# Neural-network predictions for known or invented materials

- PtS₂ monolayer in contact with Fe(110): ML-r2SCAN+rVV10 unrelaxed work of separation 2.0 J/m²
- Er₂MgCu₂ [P4/mbm, tetragonal]: ML-r²SCAN formation energy -0.2 eV per atom